Estimates, from a fitted model

# ML-estimated band gap [eV]; ML-estimated enthalpy of formation [eV per atom]
Cs5ZnPd7I: 1.59, -0.39
SrV4O6 [P21/m]: 0.11, -2.6
Sc2Tl4V2Ag2S11: 1.09, -1.0
LaNb2CuBr0.75Cl0.25O7: 2.02, -2.7
Ba6Mg3W5O24: 3.86, -2.9
Y0.85Na0.15SeBO2 [Cmc21]: 3.31, -2.6
Cd0.5Hg0.5S: 1.60, -0.48
Li5LuP4O14: 7.72, -2.8